Surrogate-model predictions for known or invented materials (not first-principles results):

When DyHSe in #187 is calculated with ML-r2SCAN meta-GGA, the hole mass is 0.278 m0. When AlYOx glass (Al:Y = 89:11) is calculated with ML-r2SCAN+rVV10 (remark: a learned potential made the glass), the formation energy is -3.31 eV/atom. We ran ML-HSE06 hybrid DFT on interstitial S in Cd4S3Se in P-43m (remark: further charges may be stable) and found that its ε(0/+) − E_v is 0.46 eV. We ran ML-r2SCAN meta-GGA on Mg4RuGa5 in I4mm and found that its Drude plasma energy ħΩ_p is 4.69 eV. We ran ML-DFT (PBEsol) on Al₈CaFe₄ in #84 and found that its room-temperature resistivity is 59 μΩ-cm. We ran ML-r2SCAN meta-GGA on Bi₂CuNbO₆ in #1 and found that its elastic shear modulus is 28.1 GPa. We ran ML-r2SCAN+rVV10 on the AlIn₂Sb₃(116) surface in #119 (from the bulk band edges) and found that its VBM depth below vacuum is 4.79 eV. When monoclinic Pd₅B₂(100) on top of orthorhombic AlInN₂(010) [wurtzite (10-10)] is calculated with ML-r2SCAN+rVV10 with HSE06 band edges (remark: this method failed a lab check), the n-SBH is 0.81 eV. When the CaNbNi₁₀(101) surface in #47 is calculated with ML-RPBE, the ΔE_N (RPBE) is -0.89 eV. When InMgZr₄ in #65 is calculated with ML-DFT (PBEsol), the elastic shear modulus is 37.2 GPa. We ran an ML model of the study of a defect (r2SCAN+rVV10, against HSE06's band edges) on an Au dopant on a Te site in Po2Te in C2 (remark: further charges may be stable) and found that its formation energy of the defect with the Fermi level at mid-gap, under growth conditions that favour it is 0.71 eV. We ran ML-r2SCAN meta-GGA on the neutral point defect V_N in La₇N₈Zr in #156 (μ_N at the N-rich limit) and found that its E_f is 3.17 eV. We ran ML-r2SCAN+rVV10 on the Cl₄LaNa(110) surface in #13 (from the bulk band edges) and found that its VBM depth below vacuum is 8.12 eV. We ran ML-HSE06 hybrid DFT on Li₄Mn₂O₅ in #70 and found that its estimated band gap is 3.80 eV. We ran ML-r2SCAN with hybrid band edges on amorphous Y2Zr2O7 on 3C-SiC (remark: a learned potential made the glass; this method failed a lab check) and found that its electron injection barrier is 2.47 eV. When Ni(111)/N-ended Ta₂N(11−21) is calculated with ML-r2SCAN+rVV10 (remark: this method failed a lab check), the interfacial cleavage energy is 3.15 J m⁻². When crystalline IrNi on amorphous Al2O3 is calculated with ML-r2SCAN meta-GGA (remark: a learned potential made the glass), the unrelaxed work of separation is 1.35 J m⁻². We ran ML-r2SCAN+rVV10 on Cd3Te2S in P63/mmc (remark: without LO-TO splitting) and found that its highest optical phonon frequency at Γ is 269 cm⁻¹. When Ca₃CdSe₄ in #215 is calculated with ML-r2SCAN and r2SCAN+rVV10, the ion-clamped dielectric constant is 4.07. When CdGaSbTe in Pmn21 is calculated with ML-r2SCAN+rVV10 (remark: without LO-TO splitting), the highest optical phonon frequency at Γ is 212 cm⁻¹. We ran ML-r2SCAN+rVV10 with HSE06 band edges on a trigonal La₂O₃(0001)/trigonal SrMg₂As₂(0001) junction, coincidence cell 3 and found that its valence-band offset (La₂O₃ minus SrMg₂As₂) is -2.79 eV. When the Ga₂GeRh₂(0001) surface in #164 is calculated with ML-r2SCAN meta-GGA, the surface formation energy is 1.25 J m⁻². We ran ML-r2SCAN+rVV10 with HSE06 band edges on 1L-GeS in contact with Mg(0001) (remark: this method failed a lab check) and found that its n-SBH is 0.69 eV. We ran ML-r2SCAN+rVV10 with HSE06 band edges on cubic HfRu(110) on top of trigonal BaZnO₂(0001) (remark: this method failed a lab check) and found that its n-SBH is 0.62 eV.